Approximate values: calculated results with some random noise added.

The table lists the approximate r²SCAN (Ansatz, on a learned potential's structure, mesh ang: 45) segregation energy normalized by the number of defects for the Σ13(510) GB of Mo (one V_Mo each at the loosely and tightly packed sites) as about -3.4 eV.
We report the approximate r²SCAN (Ansatz, on a learned potential's structure, mesh ang: 32) segregation energy normalized by the number of defects for a Σ5(310) grain boundary in Mo with N in hole 1 and O in hole 2 and C for its tight atom as -1.48 eV.
The segregation energy normalized by the number of defects obtained with approximate r²SCAN (Ansatz, on a learned potential's structure, mesh ang: 32) for a Σ27(115) grain boundary in Ir (structure 2) with H substituted at the tight site is -0.35 eV.
Applied to a (101̄1) ruthenium grain boundary with one atom removed from the large-volume site per 2-fold cell, approximate r²SCAN (Ansatz, relaxing) gives the segregation energy normalized by the number of defects as 0.2 eV.
For the Rh Σ5(210) GB with Cl substituting for Rh at the expanded site, the segregation energy normalized by the number of defects expected from approximate r2SCAN meta-GGA is -1.9 eV.
The approximate LDA (VASP, on a learned potential's structure, mesh ang: 32) number for the segregation energy normalized by the number of defects of a (10-11) grain boundary in Ru with S in hole 2 is -1.0 eV.
Property: segregation energy normalized by the number of defects; system: a (10-14) grain boundary in Ru, second form, with O in hole 2; approximate LDA (VASP, on a learned potential's structure, grain ang: 14, relaxed ang: 3) value: about -2.2 eV.
Note on a Σ5(310) grain boundary in Cu with S at interstitial site 1 and O at interstitial site 3: segregation energy normalized by the number of defects with approximate LDA (Quantum ESPRESSO, on a learned potential's structure) is about -0.96 eV.
The value we adopt for the approximate LDA (VASP, mesh ang: 32) segregation energy normalized by the number of defects of the P-doped Co Σ11(113) grain boundary (substitution at the loose site) is 0.2 eV.
Question: For a (10-13) grain boundary in Ru, second form, with S for its roomy atom and S for its tight atom, what is the segregation energy normalized by the number of defects in approximate r²SCAN (VASP, on a learned potential's structure, coarse mesh)? Answer: -2.0 eV.
Q: What is the approximate r2SCAN meta-GGA segregation energy normalized by the number of defects for a Σ3(111) grain boundary in Ir with Cl for its roomy atom, in a 2-fold cell? A: -2.1 eV.
Estimated segregation energy normalized by the number of defects for the Cu Σ5(210) GB with S substituting for Cu at the expanded site (approximate r2SCAN meta-GGA): about -1.51 eV.
We report the approximate r2SCAN meta-GGA segregation energy normalized by the number of defects for a (101̄3) GB in Ru modeled in a 2-fold cell with one atom missing at the spacious site and another at the tight site as -0.21 eV.
If you need the segregation energy normalized by the number of defects for a Σ5(210) grain boundary in Cu with C in hole 1 and C in hole 2, in a 2-fold cell, approximate r²SCAN (VASP, on a learned potential's structure, mesh ang: 24) gives about -1.2 eV.
The segregation energy normalized by the number of defects for the S-doped Ru (112̄2) grain boundary (dopant at interstitial position 1, small-volume Ru site vacant), according to approximate r2SCAN meta-GGA, is -1.58 eV.
Method: approximate r²SCAN+rVV10 (VASP, on a learned potential's structure, coarse mesh); property: segregation energy normalized by the number of defects; structure: the S-doped Ru (112̄4) GB (interstitial site 2); value: about -1.71 eV.
